Estimates, from a fitted model

Columns: ML-estimated volume per atom [Å^3]; ML-estimated Debye temperature [kelvin]; ML-estimated thermal conductivity [W/(m K)]; ML-estimated T_m [K]
Pt2MnP = 14.44, 210, 11.6, 1351
Ba2NiH6S6 = 17.76, 250, 1.48, 894
KVOCl4 = 24.3, 170, 0.82, 444
NaKY2Ge2O8 = 14.61, 420, 2.58, 1680
DyGa7Au3 = 17.95, 240, 17.7, 951
CsHS0.8Se0.2O4 = 16.64, 200, 0.92, 633
Li3HoGe2O7 = 11.70, 470, 2.79, 1574
La0.9Bi0.5Mn0.1Fe0.5O3.09 = 14.11, 350, 1.89, 1759
Ga0.95Ge0.05Se = 24.3, 220, 8.5, 1233
Mn2Si2CCl2 = 17.00, 360, 3.66, 1078
P2Zn4I3 = 26.1, 200, 1.54, 1029
CSe5N5O3F = 17.02, 200, 1.18, 463
LuPt = 20.1, 210, 40.4, 2404
SrV2(AsO5)2 = 12.55, 470, 2.38, 1414
GeMgPb = 24.2, 160, 17.0, 662
CsLa2Ag3As2S8 = 24.5, 210, 0.474, 1136